These calculated values have been blurred a little, so none is exact

4H-SiC [P63mc], B on Si's site next to a vacancy of Si / approximate HSE (remark: B_Si–v_Si can rearrange into a lower defect; v_Si can rearrange into a lower defect) / binding energy (positive if they attract) (B_Si(-1) + v_Si(0) → B_Si–v_Si(-1)) 0.08 eV
Y3Al5O12 [Ia-3d], La migration by the interstitial mechanism, garnet, charge +3 / approximate HSE (remark: r2SCAN's barrier changed by -0.34 eV from the smaller supercell to the larger, so it may not be converged in the cell's size; In r2SCAN a form with the displaced host atom further from the guest, or the host further rearranged, lies up to 0.4 eV below the lowest compact form) / migration barrier (in all three dimensions) 1.99 eV
α-alumina [No. 167], substitutional C impurity at the O site next to a substitutional Cl impurity at the O site / approximate HSE (remark: C_O–Cl_O(-1) has rearranged away from the named sites) / transition level above valence band (0/-1) 4.37 eV
wurtzite GaN [P63mc], C on Ga's site next to S on N's site / approximate HSE / binding energy (positive if they attract) (C_Ga(+1) + S_N(+1) + e⁻ → C_Ga–S_N(+1)) 1.23 eV
baddeleyite (zirconia), substitutional Nb impurity at the Zr site next to a F interstitial defect / approximate HSE (remark: Nb_Zr–F_i can rearrange into a lower defect) / transition level above valence band (+1/0) 1.34 eV
gallium phosphide (GaP), vanadium interstitial migration, neutral, unpaired electrons: 5 / approximate r²SCAN / migration barrier (in all three dimensions) 1.05 eV
silicon (Si), substitutional Al dopant next to a Li interstitial defect / approximate HSE / binding energy (positive if they attract) (Al_Si(-1) + Li_i(+1) → Al_Si–Li_i(0)) 0.49 eV
GeO2 [P42/mnm], Sn migration by the interstitial mechanism, rutile, charge +2 / approximate r²SCAN (remark: r2SCAN's barrier changed by -0.31 eV from the smaller supercell to the larger, so it may not be converged in the cell's size; In r2SCAN, at the highest saddle, a mostly filled level lies 0.25 eV above the host's conduction edge, so with that method's gap the defect may not hold this charge there) / migration barrier (within the (0 0 1) plane) 2.5 eV